SrZr0.5Ti0.5O3/SrHfO3 on KTa0.5Sb0.5O3(001) by an ML model of a dielectric-dependent hybrid + spin-orbit coupling (remark: this method failed a lab check) -> valence-band edge of SrZr0.5Ti0.5O3 above that of SrHfO3 0.29 eV
AlSb0.6875As0.3125/In0.625Ga0.375As0.75Sb0.25 heterojunction grown on In0.125Al0.875Sb(001) by ML-HSE06 + spin-orbit coupling (remark: this method failed a lab check) -> valence-band edge of AlAs0.3125Sb0.6875 above that of In0.625Ga0.375As0.75Sb0.25 -0.20 eV